These calculated values have been blurred a little, so none is exact

Formula & System & Functional & CBM-referenced depth of ε(0/-1) [eV] \\
\hline
ferroelectric orthorhombic HfO2 & Al substituting for Hf next to a single O vacancy & approximate HSE06 & 1.63 \\